1. orthorhombic PdAs (Pmmm, orthorhombic): ML-r2SCAN meta-GGA unscreened plasma energy of free electrons 6.3 eV
2. TlCu4S3 (P4/mmm): ML-r2SCAN meta-GGA unscreened plasma energy of free electrons 2.2 eV
3. cubic Zr3GaC4 (Pm-3m, cubic): ML-r2SCAN meta-GGA unscreened plasma energy of free electrons 4.5 eV
4. tetragonal Sr2Au4Sn3Ni (P-4m2, tetragonal): ML-r2SCAN meta-GGA unscreened plasma energy of free electrons 4.5 eV
5. tetragonal EuPd2Ge (I4/m, tetragonal): ML-r2SCAN meta-GGA unscreened plasma energy of free electrons 2.2 eV
6. ZnCuP2 (Pnma): ML-r2SCAN meta-GGA unscreened plasma energy of free electrons 3.7 eV
7. tetragonal Mg4Nb9PdPt (P422, tetragonal): ML-r2SCAN meta-GGA unscreened plasma energy of free electrons 3.0 eV
8. orthorhombic Pd5Hf2Si (Pbam, orthorhombic): ML-r2SCAN meta-GGA unscreened plasma energy of free electrons 2.6 eV
9. Mg6TaNi4IrPd2 (C2/m): ML-r2SCAN+rVV10 unscreened plasma energy of free electrons 3.6 eV
10. orthorhombic FePd5Pt2 (Pmma, orthorhombic): ML-r2SCAN meta-GGA unscreened plasma energy of free electrons 4.9 eV
11. rhombohedral Ti5V2Mo6Ru (R-3m, rhombohedral): ML-r2SCAN meta-GGA unscreened plasma energy of free electrons 4.0 eV
12. BaMgCu (I4/mmm): ML-r2SCAN meta-GGA unscreened plasma energy of free electrons 3.6 eV
13. orthorhombic Sc6K5Bi (Immm, orthorhombic): ML-r2SCAN meta-GGA unscreened plasma energy of free electrons 1.4 eV
14. Sr2Li3Ga3Ni4Rh (R-3m): ML-r2SCAN meta-GGA unscreened plasma energy of free electrons 3.9 eV
15. hexagonal Co3InSn2 (P6/mmm, hexagonal): ML-r2SCAN meta-GGA unscreened plasma energy of free electrons 2.6 eV
16. orthorhombic MgCu5 (Cmmm, orthorhombic): ML-r2SCAN meta-GGA unscreened plasma energy of free electrons 8.4 eV
17. LiBi2O5 (Cmcm): ML-r2SCAN meta-GGA unscreened plasma energy of free electrons 2.6 eV
18. monoclinic As2SnSb (C2/m, monoclinic): ML-r2SCAN meta-GGA unscreened plasma energy of free electrons 7.3 eV
19. LuFe2B2 (I4/mmm): ML-r2SCAN meta-GGA unscreened plasma energy of free electrons 4.4 eV
20. cubic Ca4AuIn12 (Im-3m, cubic): ML-r2SCAN meta-GGA unscreened plasma energy of free electrons 4.8 eV
21. monoclinic SrRuGaP (P2, monoclinic): ML-r2SCAN meta-GGA unscreened plasma energy of free electrons 3.7 eV
22. rhombohedral Sr2CuIn (R3m, rhombohedral): ML-r2SCAN+rVV10 unscreened plasma energy of free electrons 3.6 eV
23. Ti3RhPtIn3 (R3m): ML-r2SCAN meta-GGA unscreened plasma energy of free electrons 2.1 eV
24. tetragonal Y2Ag4Ge3Si (P-4m2, tetragonal): ML-r2SCAN meta-GGA unscreened plasma energy of free electrons 4.2 eV